Estimates from a network trained on simulations for materials that may not exist (not first-principles results):

| formula | theory | remark | result |
|---|---|---|---|
| amorphous Ga97La3 oxide | ML-HSE | a learned potential made the glass | predicted gap with tail states 4.14 eV |
| Si–La–Sr–Y–O–N glass (17.8 at.% Si, 16.7 at.% La, 2.3 at.% Sr, 1.9 at.% Y, 52.1 at.% O and 9.2 at.% N) | ML-r²SCAN | a learned potential made the glass | predicted gap with tail states 3.57 eV |
| Si–Sn–O–N glass (30.7 at.% Si, 4.6 at.% Sn, 53.1 at.% O and 11.7 at.% N) | ML-r²SCAN | a learned potential made the glass | predicted gap with tail states 2.99 eV |
| SiAsSbTe glass (atomic ratio Si:As:Sb:Te = 7:61:19:13) | ML-HSE | a learned potential made the glass | predicted gap without tail states 1.43 eV |
| amorphous Si51Al31Sr18 oxide | ML-r²SCAN | a learned potential made the glass | predicted gap with tail states 4.44 eV |
| amorphous S33Sb22Se45 | ML-r2SCAN+D3 | a learned potential made the glass | predicted gap without tail states 1.24 eV |
| GaSiSe glass (atomic ratio Ga:Si:Se = 6:29:65) | ML-HSE | a learned potential made the glass | predicted gap without tail states 2.85 eV |
| amorphous As59Al22Sc19 oxide | ML-HSE | a learned potential made the glass | predicted gap with tail states 4.83 eV |
| Al–Si–Sc–O glass (20.1 at.% Al, 13.8 at.% Si, 3.4 at.% Sc and 62.8 at.% O) | ML-HSE | a learned potential made the glass | predicted gap with tail states 5.60 eV |
| Si–Al–La–O–N glass (21.1 at.% Si, 11.6 at.% Al, 7.2 at.% La, 39.7 at.% O and 20.4 at.% N) | ML-r²SCAN | a learned potential made the glass | predicted gap with tail states 3.22 eV |
| Si–La–Al–O glass (19.8 at.% Si, 9 at.% La, 7.2 at.% Al and 64 at.% O) | ML-HSE | a learned potential made the glass | predicted gap with tail states 5.72 eV |
| Si–Sc–Sr–O–N glass (22.8 at.% Si, 9.5 at.% Sc, 9.1 at.% Sr, 38.1 at.% O and 20.5 at.% N) | ML-HSE | a learned potential made the glass | predicted gap with tail states 4.18 eV |